Task: estimate the ML-r2SCAN+rVV10 with HSE06 band edges result for Pnma LaFeO3(110) on P-3m1 BaMg2Bi2(0001), fit 2.
Answer: valence-band edge of LaFeO₃ above that of BaMg₂Bi₂ -2.98 eV

Q: What does ML-r2SCAN+rVV10 with HSE06 band edges give for a SrMg₂As₂(101̄1)/CdTe(100) stack?
A: The valence-band edge of SrMg₂As₂ above that of CdTe is 0.18 eV.

Task: estimate the ML-r2SCAN+rVV10 with HSE06 band edges result for a BiOI(001)/MgO(100) stack.
Answer: valence-band edge of BiOI above that of MgO -0.53 eV

Q: What does ML-r2SCAN+rVV10 with HSE06 band edges give for a LiC(011)/Ba₂ZnN₂(001) stack?
A: The valence-band edge of LiC above that of Ba₂ZnN₂ is -3.12 eV.

Task: estimate the ML-r2SCAN+rVV10 with HSE06 band edges result for a CuCl(110)/Cu₃VSe₄(100) stack.
Answer: valence-band edge of CuCl above that of Cu₃VSe₄ -0.21 eV

Task: estimate the ML-r2SCAN+rVV10 with HSE06 band edges result for a HfGeO₄(001)/Ga₂Te₅(101) stack.
Answer: valence-band edge of HfGeO₄ above that of Ga₂Te₅ -3.62 eV

Task: estimate the ML-r2SCAN+rVV10 with HSE06 band edges result for a ThSe₂(100)/AgInSe₂(101) stack, coincidence cell 2.
Answer: valence-band edge of ThSe₂ above that of AgInSe₂ -0.33 eV

Q: What does ML-r2SCAN+rVV10 with HSE06 band edges give for a GdScO₃(001)/CuGaS₂(110) stack (remark: 4f levels left out)?
A: The valence-band edge of GdScO₃ above that of CuGaS₂ is -1.89 eV.

Task: estimate the ML-r2SCAN+rVV10 with HSE06 band edges result for a ScAlN₂(100) [wurtzite (11-20)]/monoclinic BiVO₄(111̄) stack.
Answer: valence-band edge of ScAlN₂ above that of BiVO₄ 1.22 eV

Task: estimate the ML-r2SCAN+rVV10 with HSE06 band edges result for a SrN₂O₆(110)/RuSi(110) stack.
Answer: valence-band edge of SrN₂O₆ above that of RuSi -4.50 eV

Q: What does ML-r2SCAN+rVV10 with HSE06 band edges give for a Se(101̄0)/TaRuSb(110) stack?
A: The valence-band edge of Se above that of TaRuSb is 0.08 eV.

Q: What does ML-r2SCAN+rVV10 with HSE06 band edges give for a NaH(100)/hexagonal GaN(101̄0) stack?
A: The valence-band edge of NaH above that of GaN is -1.41 eV.

Task: estimate the ML-r2SCAN+rVV10 with HSE06 band edges result for a Rb₂Se(111)/Ba₃V₂O₈(0001) stack.
Answer: valence-band edge of Rb₂Se above that of Ba₃V₂O₈ 2.35 eV

Task: estimate the ML-r2SCAN+rVV10 with HSE06 band edges result for a Rh₂O₃(010)/Ca₃Ti₂O₇(100) stack.
Answer: valence-band edge of Rh₂O₃ above that of Ca₃Ti₂O₇ 1.62 eV

Task: estimate the ML-r2SCAN+rVV10 with HSE06 band edges result for a ZnGa₂Se₄(100)/hexagonal MoS₂(0001) stack.
Answer: valence-band edge of ZnGa₂Se₄ above that of MoS₂ -1.33 eV

Q: What does ML-r2SCAN+rVV10 with HSE06 band edges give for Fm-3m CaS(100) on F-43m CdTe(110)?
A: The valence-band edge of CaS above that of CdTe is -0.82 eV.

Task: estimate the ML-r2SCAN+rVV10 with HSE06 band edges result for I-4 ZnAl2Te4(100) on Fm-3m LaN(100).
Answer: valence-band edge of ZnAl₂Te₄ above that of LaN -1.16 eV

Q: What does ML-r2SCAN+rVV10 with HSE06 band edges give for a CaF₂(110)/TlInSe₂(100) stack, coincidence cell 2?
A: The valence-band edge of CaF₂ above that of TlInSe₂ is -3.73 eV.

Task: estimate the ML-r2SCAN+rVV10 with HSE06 band edges result for a MgB₉N(0001)/CuGaS₂(101) stack.
Answer: valence-band edge of MgB₉N above that of CuGaS₂ 0.09 eV

Task: estimate the ML-r2SCAN+rVV10 with HSE06 band edges result for a GaP(100)/SrHCl(001) stack.
Answer: valence-band edge of GaP above that of SrHCl 2.05 eV

Task: estimate the ML-r2SCAN+rVV10 with HSE06 band edges result for a CaNb₂O₄(010)/PtS(110) stack, coincidence cell 3.
Answer: valence-band edge of CaNb₂O₄ above that of PtS 0.77 eV

Task: estimate the ML-r2SCAN+rVV10 with HSE06 band edges result for Fm-3m SrS(100) on I-43d Bi4Ge3O12(100).
Answer: valence-band edge of SrS above that of Bi₄Ge₃O₁₂ 1.43 eV

Q: What does ML-r2SCAN+rVV10 with HSE06 band edges give for a MgF₂(100)/MgB₉N(0001) stack?
A: The valence-band edge of MgF₂ above that of MgB₉N is -5.81 eV.

Task: estimate the ML-r2SCAN+rVV10 with HSE06 band edges result for a SrF₂(110)/MgAl₂O₄(110) stack.
Answer: valence-band edge of SrF₂ above that of MgAl₂O₄ -2.29 eV